Mg3Al2Cr12Se24 (I-4m2) | ML-r²SCAN | effective mass of holes in the a–b plane 3.8 m₀
C1 Ge3 Hf3 V2 (P6_3/mcm) | ML-r2SCAN+rVV10 | Fermi-level spin polarization magnitude 0.1 %
sodium lutetium zinc oxide NaLuZnO3 (Cmcm) | ML-r2SCAN+U | density-of-states mass of conduction electrons 0.39 m₀
La1 O6 Ra1 Ru1 Zn1 (Cm) | ML-r2SCAN + spin-orbit coupling | CB spin-splitting coefficient α 0.0800 eV Å
magnesium manganese iodide MgMn3I8 (R-3m) | ML-r2SCAN+U+rVV10 shifted to the HSE06 gap | birefringence Δn at 589 nm 0.054
francium lithium magnesium fluoride FrLi2Mg2F7 (I4/mmm) | ML-HSE06 | predicted lowest direct bandgap 9.01 eV
As4 Cs2 Hg2 Sn1 Zn1 (C222) | ML-HSE06 | net magnetic moment μ 0.000 μB/atom
tantalum titanium chromium silicide Ta3TiCr27Si23 (P1) | ML-r²SCAN | electronic density of states at the Fermi level N(EF) 0.431 per eV per atom
magnesium zinc sulfide Mg2ZnS3 (Pnma) | ML-r2SCAN+rVV10 shifted to the HSE06 gap | refractive index nc at 589 nm 2.14
Sr2Fe17 (R-3m) | ML-r²SCAN | interband imaginary permittivity ε″ at 0.5 eV 73
Gd1 Ni1 O6 Te1 (Ama2) | ML-r2SCAN+U and HSE06 | longitudinal piezoelectric g constant maximised over direction 45 mV m/N
strontium barium sulfide SrBaS2 (C222), at T = 300 K | ML-r2SCAN+rVV10 | frequency below which phonons contribute 90% of κL 103 1/cm